Surrogate-model predictions

wurtzite GaN, N interstitial beside Zr on the Ga site by ML-predicted HSE06 (remark: shallow levels aren't counted) -> ε(+1/0) − E_V 1.7 eV
monoclinic HfO2 (P21/c), nearest-neighbor pair of interstitial F and Te substituting for O by estimated HSE06 (remark: shallow levels aren't counted) -> transition level above valence band (+3/+1) 1.56 eV
β-Ga2O3, first-neighbour pair formed by one Li atom in an interstitial position and a single Mn interstitial by ML-estimated HSE06 (remark: shallow levels aren't counted) -> thermodynamic +4/+3 level above the valence band 1.06 eV
quartz (SiO2) (P3221), nearest-neighbour pair of a single Li atom replacing Si and one H atom in an interstitial position by surrogate HSE06 (remark: shallow levels aren't counted) -> -1/-2 ionization level above the VBM 3.72 eV
Hf0.5Zr0.5O2 in hafnia's polar orthorhombic form, with Hf and Zr in alternate (001) planes, La_Hf-Li_Hf pair by surrogate HSE06 (remark: shallow levels aren't counted) -> location of ε(+1/0) above the valence band edge 0.57 eV
α-Al2O3, Zn_Al substitution beside a Ca atom occupying an Al site by ML-predicted HSE06 (remark: shallow levels aren't counted) -> +1/0 thermodynamic level (from VBM) 0.67 eV
4H-SiC (P63mc), Al on Si's site next to Pd on Si's site by ML-estimated HSE06 (remark: shallow levels aren't counted) -> +1/0 ionization level above the VBM 0.08 eV
wurtzite AlN (P63mc), Cl in place of one N atom next to a Li_Al substitution by ML-HSE06 (remark: shallow levels aren't counted) -> +2/+1 charge-state transition energy above the VBM 0.28 eV